Machine-learning estimates, not calculations

{"formula": "4H-SiC", "case": "interstitial Co [+1]", "xc": "surrogate r2SCAN", "activation energy for migration [eV]": 2.23}
{"formula": "β-Si3N4", "case": "single Hf atom replacing Si next to the Nb-on-Si substitution", "xc": "ML-predicted HSE06", "binding energy (Fermi level at the conduction band's bottom) [eV]": -0.07}
{"formula": "α-Al2O3", "case": "first-neighbour pair formed by the Nb_Al substitutional defect and an empty O lattice site", "xc": "estimated HSE06", "remark": "shallow levels aren't counted", "(-2/-3) level measured from the valence band maximum [eV]": 7.96}
{"formula": "diamond cubic Si", "case": "nearest-neighbour configuration of Au substituting for Si and the Au-on-Si substitution", "xc": "ML-estimated HSE06", "energy released by the reaction Au_Si(0) + Au_Si(0) → Au_Si–Au_Si(0) [eV]": 1.57}